Estimates from a network trained on simulations (not calculations)

1. SrPdO3 (space group C2221): ML-r2SCAN meta-GGA predicted smallest direct band-gap energy Eg,dir 1.29 eV